Machine-learned estimates follow: all values approximate what the named method would give, and none is a calculation or measurement. Some random noise has been added.

Using ML-estimated r2SCAN, we find that the segregation energy (best interface site versus semiconductor bulk, negative values favour pile-up) for interstitial Sc in the interfacial region of amorphous Zn0.7Zr0.3O1.3/Si(001) (remark: an idealized interface; a learned potential made the glass) is -4.01 eV.
Our ML-estimated r2SCAN estimate of the best-site segregation energy for In occupying one Si site at the interface of LaGe on Si(111) (remark: an idealized interface) is -1.5 eV.
With the ML-estimated r2SCAN functional, the separation energy per unit area (after relaxation, impurity kept on the side that minimizes the energy) for the interface between Pb(111) and Nb-ended NbB2(0001) (aluminium diboride structure) containing C at an areal density of 2.7 nm^-2 (remark: not checked against measurements) works out to about 1.71 J/m².
Our ML-estimated HSE06 estimate of the neutral-interstitial binding energy for Li at an interstitial site attached to a vacancy decorated with two C on adjacent substitutional sites in Ge is 2.70 eV.
ML-estimated r2SCAN predicts the segregation energy (dopant energy at the best interface site minus that inside the semiconductor) for the Ni interstitial located at the Ge(001)/amorphous Lu0.8Nb0.2O1.7 boundary (remark: an idealized interface; a learned potential made the glass) to be about -0.55 eV.
Turning to the Cu_i defect sitting between the VGe2 film and the Si(001) surface (remark: an idealized interface), the ML-estimated r2SCAN bulk-to-interface transfer energy (dopant energy at the best interface site minus that in the semiconductor) amounts to -1.2 eV.
For the binding energy (separated minus paired, all defects neutral) for an interstitial vanadium atom and the B_i defect side by side in InGaZnO4, the ML-estimated HSE06 value is about -0.6 eV.
Question: For the TiN(001)/TiO2(100) (rutile structure) interface after the addition of 9.9 atoms/nm² of Mn (remark: this method failed a lab check: a work of adhesion's change between two substrates), what is the work of separation (relaxed separated slabs minus the joined interface, per unit area, with the impurity on its preferred side) in ML-estimated r2SCAN+rVV10? Answer: about 2.0 J/m2.
Based on ML-estimated r2SCAN, the relaxed separation energy per unit area for Au(001) bonded to LiTaO3(10-10) (lithium niobate structure) with Al at 1.06 monolayer coverage in between (remark: not checked against measurements) is estimated at 1.1 J/m².
The value we adopt for the ML-estimated HSE06 pair dissociation energy (energy needed to split the neutral pair into isolated neutral defects) of one Ba atom in place of a host Mo atom and a single Li adatom on neighbouring sites in monolayer MoSe2 is 1.59 eV.
Next is InGaAs2 (P-4m2) with Sb occupying one As site sitting right next to the C_i defect (remark: all defects neutral), where ML-estimated HSE06 puts the pairwise binding energy at 0.26 eV.
ML-estimated r2SCAN predicts the relaxed work of adhesion for Ir(111)/rhombohedral MoB2-type MoB2(10-14) with an amount of B equivalent to 1/2 ML between film and substrate (remark: not checked against measurements) to be 3.7 J/m2.
Method: ML-estimated r2SCAN; property: work of separation after relaxation; structure: the Pt(111)/rhenium trioxide-type ReO3(110) boundary decorated with 1.3e15 Cl atoms per square centimetre (remark: not checked against measurements); value: 0.5 J/m².
Modelling a single Al interstitial next to a single Mg atom replacing Sn in SnO2 (P42/mnm) (remark: all defects neutral) with ML-estimated HSE06, one finds that the pair binding energy is 4.88 eV.
ML-estimated r2SCAN+rVV10 predicts the relaxed work of separation for Sr(111) bonded to Ta-ended ε-Fe2N-type Ta2N(10-11) with 2.8e14 atoms/cm² of S in between (remark: this method has passed no lab check, and failed one on pairs that react) to be 2.00 J/m².
